Compound, Symmetry, Functional, Mean acoustic wave velocity [km s⁻¹]
Sc3Sb2Te, Immm, ML-r²SCAN+rVV10, 3.10
YMg5Al3Ag intermetallic, Pmmm, ML-r2SCAN meta-GGA, 3.69
calcium lanthanum silicide (CaLa2Si9), P4/mmm, ML-r2SCAN meta-GGA, 3.83
Ti3Mn2Cr6SiNi3Rh, I-4m2, ML-r2SCAN meta-GGA, 3.98
rhodium rubidium arsenide (RhRbAs), Pnma, ML-r2SCAN meta-GGA, 1.83
Ba3Al18CuRh2 intermetallic, P4/mmm, ML-r2SCAN meta-GGA, 3.77
Ca2GaSbS5, Pnma, ML-r²SCAN+rVV10, 2.91
Ca8Mg9In3Bi3 intermetallic, P4/mmm, ML-r2SCAN meta-GGA, 2.73